Surrogate-model predictions

Fm-3m Cu(100)/Fm-3m Ag(100) was studied in estimated r2SCAN+rVV10, where its work of separation equals 2.7 J/m².
Within estimated r2SCAN+rVV10, C2/c Cu6Sn5(001)/Pnma ZrGe(010) is found to have a work of separation of 2.29 J/m².
Within estimated r2SCAN+rVV10, P4/nmm Ta2Se(001)/Pm-3n Mo3Ge(100) is found to have a work of separation of 1.86 J/m².
Within estimated r2SCAN+rVV10, Fm-3m Ag(110)/Pm-3m ScRh3(100) is found to have a work of separation of 3.14 J/m².
rutile-type SiO2(100) covered by Cu(001) was studied in estimated r2SCAN+rVV10 (remark: this method failed a lab check: a work of adhesion's change between two substrates), where its work of separation equals 0.46 J/m².
R-3m PtCoO2(0001)/I-42d CuAlSe2(103) was studied in estimated r2SCAN+rVV10 (remark: this method failed a lab check: work of separation), where its work of separation equals 3.43 J/m².
Im-3m Mo(111)/P6/mmm TaB2(0001) was studied in estimated r2SCAN+rVV10, where its work of separation equals 4.65 J/m².
Im-3m Mo(100)/Pnma NiSi(011) was studied in estimated r2SCAN+rVV10, where its work of separation equals 4.39 J/m².
Within estimated r2SCAN+rVV10, Fm-3m NdTe(100) on Fm-3m TaC(100) is found to have a work of separation of 1.3 J/m².
Fm-3m ThGe(100)/F-43m TmNiSb(110) was studied in estimated r2SCAN+rVV10 (remark: this method failed a lab check: work of separation), where its work of separation equals 1.94 J/m².
P6/mmm NbAu2(10-11) on Pm-3m TbZn(110) was studied in estimated r2SCAN+rVV10, where its work of separation equals 3.04 J/m².
I4/mcm V5Si3(101)/P-1 Te3SeO8(001) was studied in estimated r2SCAN+rVV10 (remark: this method failed a lab check: work of separation), where its work of separation equals 3.52 J/m².
Fm-3m Au(110)/F-43m CdSe(110) was studied in estimated r2SCAN+rVV10 (remark: this method failed a lab check: work of separation), where its work of separation equals 1.02 J/m².
P4/mbm Mo3B2(201)/Pm-3m FeNi3(110) was studied in estimated r2SCAN+rVV10, where its work of separation equals 4.77 J/m².
Within estimated r2SCAN+rVV10, Fm-3m Cu(111)/Cmcm TlI(010) (remark: this method failed a lab check: work of separation) is found to have a work of separation of 0.79 J/m².
P6_3/mmc NiSb(10-10)/P-3m1 BaMg2P2(0001) was studied in estimated r2SCAN+rVV10 (remark: this method failed a lab check: work of separation), where its work of separation equals 0.92 J/m².